Surrogate-model predictions

[surrogate r2SCAN+rVV10] orthorhombic MoO3(100)/monoclinic HfS3(001) interface: interfacial work of separation = 0.24 J/m²
[surrogate r2SCAN+rVV10] Pnma Ni3B(010) on Pm-3m Pd3Sn(110): interfacial work of separation = 3.51 J/m²
[surrogate r2SCAN+rVV10] tetragonal V3B2(201)/cubic Ag(100) interface: interfacial work of separation = 2.73 J/m²
[surrogate r2SCAN+rVV10] cubic YbPd(111)/rhombohedral MoS2(0001) interface (remark: this method failed a lab check: work of separation): interfacial work of separation = 1.26 J/m²
[surrogate r2SCAN+rVV10] film of Pt(001) on C49-type TiSi2(001) (remark: this method has passed no lab check, and failed one on pairs that react): interfacial work of separation = 5.21 J/m²
[surrogate r2SCAN+rVV10] Pm-3m LaZn(110) on P63/mmc Ti2AlN(0001): interfacial work of separation = 2.94 J/m²
[surrogate r2SCAN+rVV10] monoclinic In2Ge2O7(110)/rhombohedral Ba2NF(01-12) interface: interfacial work of separation = 1.04 J/m²
[surrogate r2SCAN+rVV10] orthorhombic Cu3Ge(001)/orthorhombic LiB3O5(210) interface (remark: this method failed a lab check: work of separation): interfacial work of separation = 0.5 J/m²
[surrogate r2SCAN+rVV10] hexagonal V2AlC(0001)/hexagonal NbN(10-11) interface: interfacial work of separation = 4.16 J/m²
[surrogate r2SCAN+rVV10] orthorhombic SrSn(111)/hexagonal Zr(10-10) interface: interfacial work of separation = 1.91 J/m²
[surrogate r2SCAN+rVV10] orthorhombic Ag3Sn(001)/cubic PrMg(100) interface: interfacial work of separation = 2.14 J/m²
[surrogate r2SCAN+rVV10] cubic La2Sn2O7(100)/cubic AlP(100) interface: interfacial work of separation = 4.07 J/m²